| Formula | Space group | Theory | Remark | Minimum lattice thermal conductivity [W/(m K)] |
|---|---|---|---|---|
| Ti₃RhCu₂ | Pmmm | ML-DFT (r2SCAN) | probably metallic, and in good metals electrons carry most of the heat | 1.05 |
| La2RhP4 | P-4m2 | ML-r2SCAN+rVV10 | probably metallic, and in good metals electrons carry most of the heat | 0.778 |
| Sc2TiCaS | P4/mmm | ML-DFT (r2SCAN) | probably metallic, and in good metals electrons carry most of the heat | 0.92 |
| SrCd₂PN | Cmcm | ML-DFT (r2SCAN) | - | 0.731 |